Neither calculated nor measured, every value below is a machine-learned model's estimate of what the named method would find. Some random noise has been added.

Question: For the Ta(110)/tetragonal zirconia-type HfO2(001) interface with H at 7.9 atoms per nm² (remark: this method failed a lab check: a work of adhesion's change between two substrates), what is the relaxed film-substrate work of separation in ML-estimated r2SCAN+rVV10? Answer: 1.46 J/m2.
Checked the ML-estimated HSE06 binding energy (drop in energy from two distant neutral defects to one neutral pair) for the nearest-neighbour configuration of substitutional Si on the O site and the Ni-on-Zr substitution in ZrO2 (P21/c) and got about 4.91 eV.
Density functional theory with ML-estimated r2SCAN+rVV10 puts the work of separation (relaxed separated slabs minus the joined interface, per unit area, with the impurity on its preferred side) for an overlayer of Ni(001) on SiC(110) (zinc blende structure) with Mg at a dose of 4.7e14 cm^-2 at the buried interface (remark: this method failed its lab check) at 3.32 J/m².
For one Pt atom in an interstitial position and a single Ag atom replacing Si side by side in SiGe, ML-estimated HSE06 gives the defect-pair binding energy (all species neutral, positive for attraction) as 1.2 eV.
In this work, the interstitial binding energy (relative to the existing neutral cluster and a distant neutral interstitial, positive if bound) for the complex formed when interstitial Li joins a single Be3V defect in Si (Fd-3m) at the ML-estimated HSE06 level is 1.9 eV.
For the 1NN complex of an empty Mo lattice site with Sb occupying one Mo site in bulk 2H-MoS2 (remark: all defects neutral), the binding energy at the ML-estimated HSE06 level of theory is 0.5 eV.
The ML-estimated HSE06 result for the pairwise binding energy of the 1NN complex of the Ag_i defect with a single Ag interstitial in germanium (remark: all defects neutral) is about 0.89 eV.
When one Cl atom in an interstitial position added to the dopant-decorated vacancy Te4V in germanium is treated with ML-estimated HSE06, the incremental binding energy (separate cluster and interstitial minus the combined complex, all neutral) is about 0.6 eV.
Applied to a layer of Ta(110) on a substrate of rock salt-type TiN(110) with 6.8 atoms/nm² of Si sandwiched between them (remark: this method has passed no lab check, and failed one on pairs that react), ML-estimated r2SCAN+rVV10 gives the relaxed work of separation (impurity left on the energetically preferred surface) as 3.15 J/m2.
